Estimates, from a fitted model

Columns: ML-estimated Young modulus [gigapascals]; ML-estimated heat of formation [eV/atom]; ML-estimated volume per atom [Å³]; ML-estimated Debye temperature [kelvins]; ML-estimated thermal conductivity [W/(m K)]
ZrTaTiNbNiC5 | 380 -0.66 10.92 610 15
Ba3Zr2Te7 | 50 -1.52 35.3 180 0.52
Mn3Ag0.98Au0.02N0.88 | 200 -0.22 13.08 380 9
Sr0.99Ba0.01 | 13 -0.01 56.5 140 45
B2SnMo5 (#140) | 320 -0.27 13.44 430 20
Ru7N3 | 280 0.09 11.36 420 17
Fe0.9Ni0.1 | 180 -0.01 11.92 420 54
Si4Fe2Mo | 320 -0.37 12.52 670 9